Estimated by a model fitted to DFT

ML-predicted r²SCAN+rVV10 gives Ni2Si(100) covered by Y(0001) (remark: this method has passed no lab check, and failed one on pairs that react) a work of separation of 3.62 J/m².
ML-predicted r²SCAN+rVV10 predicts that the cubic Pd13Te3(100)/tetragonal Sr2Nb5O9(001) interface has a work of separation of 1.67 J/m².
ML-predicted r²SCAN+rVV10 gives the fcc Au(110)/monoclinic BiS2(10-1) interface (remark: this method failed a lab check: work of separation) a work of separation of 1.19 J/m².
ML-predicted r²SCAN+rVV10 predicts that the C15 YNi2(100)/trigonal Ti3O(10-11) interface has a work of separation of 3.74 J/m².